formula	space group	method	cohesive energy Ec [eV atom⁻¹]
Sr9Ge4O	I4/m, No. 87	ML-r2SCAN+rVV10	3.58
Ca4MoTiN6	C2	ML-DFT (r2SCAN)	5.21
GaCrSe3	P21/m, No. 11	ML-r2SCAN+rVV10	3.70
Cr4Si3	Cmcm, No. 63	ML-DFT (r2SCAN)	4.11
Hf2As	C2/m, No. 12	ML-r2SCAN+rVV10	6.39
Li5TaO5	C2/c, No. 15	ML-DFT (r2SCAN)	5.22
LaHf4Pd2	Pmmn, No. 59	ML-DFT (r2SCAN)	5.77
Cr3Pd	P4/nmm, No. 129	ML-DFT (r2SCAN)	3.66
V2Al2Se	C2/m, No. 12	ML-DFT (r2SCAN)	4.22
Pd2Hg2Si	Cmcm, No. 63	ML-DFT (r2SCAN)	3.05
GaOF	C2, No. 5	ML-r2SCAN+rVV10	4.67
LiCu3Sb4Pt4Se12	P-421c, No. 114	ML-DFT (r2SCAN)	3.60